Machine-learning estimates, not calculations

{"compound": "Ti₂O(01-11) deposited on InPO₄(011)", "method": "surrogate r2SCAN+rVV10", "remark": "this method failed a lab check: work of separation", "separation work [J m⁻²]": 2.57}
{"compound": "Nb₃Se₄(10-10) deposited on Al(100)", "method": "surrogate r2SCAN+rVV10", "separation work [J m⁻²]": 1.45}
{"compound": "orthorhombic perovskite-structured LaGaO₃(010) with a Na(110) overlayer", "method": "surrogate r2SCAN+rVV10", "remark": "this method failed a lab check: a work of adhesion's change between two substrates", "ideal work of separation (W_sep) [J m⁻²]": 2.25}
{"compound": "Nb₃Te(111) deposited on hexagonal BN(0001)", "method": "surrogate r2SCAN+rVV10", "remark": "this method failed a lab check: work of separation", "separation work [J m⁻²]": 0.66}
{"compound": "HfH₂(112) deposited on CuTe(001)", "method": "surrogate r2SCAN+rVV10", "separation work [J m⁻²]": 1.3}
{"compound": "fcc Co(100) deposited on NbTe₂(20-1)", "method": "surrogate r2SCAN+rVV10", "separation work [J m⁻²]": 1.47}
{"compound": "LaSb(100) deposited on Nb₅Si₃(100)", "method": "surrogate r2SCAN+rVV10", "separation work [J m⁻²]": 2.12}
{"compound": "P63/mmc Co(10-11) on Pbcn Mo2C(111)", "method": "surrogate r2SCAN+rVV10", "separation work [J m⁻²]": 3.85}
{"compound": "Ta₃B₂(110) deposited on PtAl(100)", "method": "surrogate r2SCAN+rVV10", "separation work [J m⁻²]": 3.82}
{"compound": "Ca-terminated orthorhombic perovskite-structured CaTiO₃(010) with an Y(0001) overlayer", "method": "surrogate r2SCAN+rVV10", "remark": "this method failed a lab check: a work of adhesion's change between two substrates", "ideal work of separation (W_sep) [J m⁻²]": 1.46}
{"compound": "TiW(110) [bcc (110)] deposited on YPt₂(110)", "method": "surrogate r2SCAN+rVV10", "separation work [J m⁻²]": 4.3}
{"compound": "Na(100) deposited on Th(111)", "method": "surrogate r2SCAN+rVV10", "separation work [J m⁻²]": 0.74}